{"compound": "LuTe2", "space_group": "P-3m1", "method": "ML-r²SCAN+D4", "bulk modulus [GPa]": 24.7}
{"compound": "Fm-3m HfC(100) on F-43m ZnS(110), fit 3", "method": "ML-r²SCAN+rVV10", "remark": "this method failed a lab check", "work of separation [J/m²]": 0.74}
{"compound": "triclinic C20H30Li2N2O12", "space_group": "P-1", "method": "ML-r²SCAN+rVV10", "bulk modulus [GPa]": 19.0}
{"compound": "Se0.71Cd0.29 glass", "method": "ML-DFT-HSE06", "remark": "a learned potential made the glass", "predicted gap without tail states [eV]": 1.96}
{"compound": "CaSe(100)/t-ZrO2(001)", "method": "ML-r²SCAN+rVV10 with HSE06 band edges", "valence offset (film less substrate) [eV]": 3.46}
{"compound": "tellurium in copper at 700 K", "method": "ML-DFT-r2SCAN", "free energy of segregation to grain boundaries [eV]": -0.93}
{"compound": "C9H4Br6O4", "space_group": "P21", "method": "ML-DFT-HSE06", "predicted band gap [eV]": 4.19}
{"compound": "ZnSnP2(110)/cubic C(111)", "method": "ML-r²SCAN+rVV10 with HSE06 band edges", "valence offset (film less substrate) [eV]": 0.39}